## 1L indium monoselenide on a zinc (0001) electrode
ML-r2SCAN+rVV10 with HSE06 band edges results
remark: this method failed a lab check
n-type Schottky barrier height: 0.21 eV

## 1L indium monoselenide on a ruthenium aluminide (110) electrode
ML-r2SCAN+rVV10 with HSE06 band edges results
remark: this method failed a lab check
n-type Schottky barrier height: 0.84 eV

## 1L arsenene on a cobalt (0001) electrode
ML-r2SCAN+rVV10 with HSE06 band edges results
remark: this method failed a lab check
n-type Schottky barrier height: 0.74 eV

## 1L zirconium disulfide on a rhodium ditelluride electrode
ML-r2SCAN+rVV10 with HSE06 band edges results
remark: this method failed a lab check
n-type Schottky barrier height: 0.31 eV

## 1L tin selenide on a cobalt (0001) electrode
ML-r2SCAN+rVV10 with HSE06 band edges results
remark: this method failed a lab check
n-type Schottky barrier height: 0.72 eV

## monolayer InSe on Ag(110)
ML-r2SCAN+rVV10 with HSE06 band edges results
remark: this method failed a lab check
n-type Schottky barrier height: 0.10 eV

## monolayer MoSe2 on PdBi2
ML-r2SCAN+rVV10 with HSE06 band edges results
remark: this method failed a lab check
n-type Schottky barrier height: 0.39 eV

## 1L hafnium diselenide on a tantalum carbide (100) electrode
ML-r2SCAN+rVV10 with HSE06 band edges results
remark: this method failed a lab check
n-type Schottky barrier height: 0.19 eV

## monolayer SnS2 on Ru(10-10)
ML-r2SCAN+rVV10 with HSE06 band edges results
remark: this method failed a lab check
n-type Schottky barrier height: 0.83 eV

## 1L α-In2Se3 (tetrahedral indium down) on a Ti3C2Cl2 electrode
ML-r2SCAN+rVV10 with HSE06 band edges results
remark: this method failed a lab check
n-type Schottky barrier height: 0.59 eV

## monolayer GaSe on Zr(0001)
ML-r2SCAN+rVV10 with HSE06 band edges results
remark: this method failed a lab check
n-type Schottky barrier height: 1.60 eV

## 1L tin monoxide on a nickel (100) electrode
ML-r2SCAN+rVV10 with HSE06 band edges results
remark: this method failed a lab check
n-type Schottky barrier height: 1.87 eV

## 1L molybdenum ditelluride on a vanadium diselenide electrode
ML-r2SCAN+rVV10 with HSE06 band edges results
remark: this method failed a lab check
n-type Schottky barrier height: 1.18 eV

## 1L molybdenum diselenide on a niobium disulfide electrode
ML-r2SCAN+rVV10 with HSE06 band edges results
remark: this method failed a lab check
n-type Schottky barrier height: 1.76 eV

## 1L platinum ditelluride on a zinc (10-10) electrode
ML-r2SCAN+rVV10 with HSE06 band edges results
remark: this method failed a lab check
n-type Schottky barrier height: 0.70 eV